Machine-learning estimates, not calculations

Q: What does ML-estimated r2SCAN+rVV10 give for orthorhombic ScGe(001) grown on orthorhombic Pd$_3$B(001)?
A: The interfacial work of separation is 2.9 J m⁻².

Q: What does ML-estimated r2SCAN+rVV10 give for I-42d CuGaSe2(101) on I41/amd NbBO4(100)?
A: The interfacial work of separation is 0.4 J m⁻².

Task: estimate the ML-estimated r2SCAN+rVV10 result for orthorhombic Ag$_3$Sn(100) grown on hexagonal CaIn$_2$P$_2$(0001) (remark: this method failed a lab check: work of separation).
Answer: interfacial work of separation 1.7 J m⁻²

Task: estimate the ML-estimated r2SCAN+rVV10 result for Chevrel-phase Mo$_3$Te$_4$(10$\bar{1}$1) grown on PbFCl-type BaHBr(001) (remark: this method failed a lab check: work of separation).
Answer: interfacial work of separation 0.3 J m⁻²

Q: What does ML-estimated r2SCAN+rVV10 give for CsCl-type LiTl(100) grown on tetragonal Fe$_2$B(101)?
A: The interfacial work of separation is 2.2 J m⁻².

Q: What does ML-estimated r2SCAN+rVV10 give for orthorhombic Cu$_2$SnTe$_3$(010) grown on orthorhombic PtGe$_2$(101)?
A: The interfacial work of separation is 0.9 J m⁻².

Q: What does ML-estimated r2SCAN+rVV10 give for tetragonal Y$_2$BiO$_2$(103) grown on fcc Al(100)?
A: The interfacial work of separation is 1.2 J m⁻².

Task: estimate the ML-estimated r2SCAN+rVV10 result for P63/mmc Hf(10-11) on P-3m1 PtSe2(0001).
Answer: interfacial work of separation 2.4 J m⁻²

Q: What does ML-estimated r2SCAN+rVV10 give for cubic CoSi$_2$(110) grown on rutile IrO$_2$(110)?
A: The interfacial work of separation is 3.1 J m⁻².

Task: estimate the ML-estimated r2SCAN+rVV10 result for cubic CoGa(110) grown on hexagonal Cr$_2$AlC(10$\bar{1}$0).
Answer: interfacial work of separation 2.5 J m⁻²

Task: estimate the ML-estimated r2SCAN+rVV10 result for Mo(110) bonded to PbWO$_4$(001) (remark: this method failed a lab check: a work of adhesion's change between two substrates).
Answer: interfacial work of separation 1.4 J m⁻²

Task: estimate the ML-estimated r2SCAN+rVV10 result for Pm-3m CuAu3(100) on R-3m PtTe(0001).
Answer: interfacial work of separation 1.4 J m⁻²

Task: estimate the ML-estimated r2SCAN+rVV10 result for P63/mmc V2AlC(10-10) on F-43m AgI(110) (remark: this method failed a lab check: work of separation).
Answer: interfacial work of separation 0.7 J m⁻²

Q: What does ML-estimated r2SCAN+rVV10 give for Pn-3m Cu2O(110) on Pm-3m CsBr(110)?
A: The interfacial work of separation is 1.1 J m⁻².

Q: What does ML-estimated r2SCAN+rVV10 give for Re(0001) on TiSi-ended Ti5Si3(10−11) (Mn5Si3 structure) (remark: this method has passed no lab check, and failed one on pairs that react)?
A: The interfacial work of separation is 4 J m⁻².

Q: What does ML-estimated r2SCAN+rVV10 give for cubic Ba$_2$MgWO$_6$(111) grown on spinel ZnCr$_2$O$_4$(111)?
A: The interfacial work of separation is 1.7 J m⁻².

Q: What does ML-estimated r2SCAN+rVV10 give for Rh(111) bonded to Ta-terminated Ta$_2$AlC(0001) (remark: this method has passed no lab check, and failed one on pairs that react)?
A: The interfacial work of separation is 6.2 J m⁻².

Task: estimate the ML-estimated r2SCAN+rVV10 result for tetragonal CoPt(100) grown on cubic Ba$_3$SnO(100).
Answer: interfacial work of separation 2.4 J m⁻²

Q: What does ML-estimated r2SCAN+rVV10 give for Pna21 CdP2(100) on Pnma SnS(100)?
A: The interfacial work of separation is 0.4 J m⁻².

Task: estimate the ML-estimated r2SCAN+rVV10 result for orthorhombic NbB(111) grown on orthorhombic PtSi(100).
Answer: interfacial work of separation 3.6 J m⁻²

Q: What does ML-estimated r2SCAN+rVV10 give for Pm-3m SrHg(100) on I41/amd Mo2N(101)?
A: The interfacial work of separation is 2.6 J m⁻².

Task: estimate the ML-estimated r2SCAN+rVV10 result for C40 NbGe$_2$(0001) grown on bcc W(110).
Answer: interfacial work of separation 4.5 J m⁻²

Q: What does ML-estimated r2SCAN+rVV10 give for tetragonal InGaAs$_2$(100) [zincblende (110)] grown on cubic SrCl$_2$(111)?
A: The interfacial work of separation is 0.3 J m⁻².

Q: What does ML-estimated r2SCAN+rVV10 give for fcc Th(110) grown on tetragonal CuAl$_2$(211)?
A: The interfacial work of separation is 2.6 J m⁻².